ML estimates for real and hypothetical materials:

formula & method & result \\
\hline
tetragonal Cu$_{2}$ZnSnSe$_{4}$(100)/cubic NaCl(100) heterostructure, lattice match 2 & ML-r²SCAN+rVV10 with HSE06 band edges & barrier height for holes going from Cu$_{2}$ZnSnSe$_{4}$ to NaCl 1.7 eV \\
monoclinic ZrS$_{3}$(001)/tetragonal AlInAs$_{2}$(100) [zincblende (110)] heterostructure & ML-r²SCAN+rVV10 with HSE06 band edges & barrier height for holes going from ZrS$_{3}$ to AlInAs$_{2}$ -1.4 eV \\
tetragonal K$_{2}$HgO$_{2}$(001)/cubic LaAlO$_{3}$(110) heterostructure, lattice match 2 & ML-r²SCAN+rVV10 with HSE06 band edges & barrier height for holes going from K$_{2}$HgO$_{2}$ to LaAlO$_{3}$ 2.4 eV \\
P63mc ZnO(11-20) on I-42d CuGaS2(101) & ML-r²SCAN+rVV10 with HSE06 band edges & barrier height for holes going from ZnO to CuGaS$_{2}$ -1.5 eV \\
Fm-3m HgF2(111) on R3c Ag3AsSe3(11-20) & ML-r²SCAN+rVV10 with HSE06 band edges & barrier height for holes going from HgF$_{2}$ to Ag$_{3}$AsSe$_{3}$ -2.6 eV \\
R3m GeTe(11-20) on Pnma LaScO3(100) & ML-r²SCAN+rVV10 with HSE06 band edges & barrier height for holes going from GeTe to LaScO$_{3}$ 3.5 eV \\
I41/amd HfSiO4(101) on R-3m La2GeI2(0001) & ML-r²SCAN+rVV10 with HSE06 band edges & barrier height for holes going from HfSiO$_{4}$ to La$_{2}$GeI$_{2}$ -1.8 eV \\
cubic RbCl(110)/tetragonal CuGaS$_{2}$(110) heterostructure & ML-r²SCAN+rVV10 with HSE06 band edges & barrier height for holes going from RbCl to CuGaS$_{2}$ -2.9 eV \\
Fm-3m LiI(100) on Pm-3m ScF3(100) & ML-r²SCAN+rVV10 with HSE06 band edges & barrier height for holes going from LiI to ScF$_{3}$ 5.2 eV \\
cubic CdSe(110)/tetragonal BaSe$_{3}$(100) heterostructure & ML-r²SCAN+rVV10 with HSE06 band edges & barrier height for holes going from CdSe to BaSe$_{3}$ 0.0 eV \\
cubic NaCl(110)/cubic SrTiO$_{3}$(100) heterostructure & ML-r²SCAN+rVV10 with HSE06 band edges & barrier height for holes going from NaCl to SrTiO$_{3}$ -0.4 eV \\
Pnma Sb2S3(100) on I-42d SiO2(101) & ML-r²SCAN+rVV10 with HSE06 band edges & barrier height for holes going from Sb$_{2}$S$_{3}$ to SiO$_{2}$ 3.5 eV \\